Machine-learning estimates, not calculations

An extra, interstitial O atom beside interstitial Fe in monoclinic HfO2 was studied in ML-HSE06, where its pair binding energy at total charge 0 equals 1.7 eV. Substitutional P on the As sublattice beside C on the As site in zinc-blende GaAs (F-43m) was studied in surrogate HSE06, where its equilibrium binding energy at the conduction band's bottom equals -0.03 eV.